ML estimates (not simulated directly):

Calculations on IrAlPt₂O₈ (Immm) with ML-r2SCAN meta-GGA yield a logarithmic volume derivative of the magnetic moment of 1.54. With ML-r2SCAN+U, we obtain for RuTi₂Ba₃O₉ (P6₃mc) a logarithmic volume derivative of the magnetic moment of 0.24.